Surrogate-model predictions

monoclinic HfO$_2$ (P2$_1$/c, #14), Ca on the Hf site next to As on the O site by estimated HSE06 hybrid DFT (remark: shallow levels aren't counted) => (2−/3−) thermodynamic transition level below the conduction band edge 2.52 eV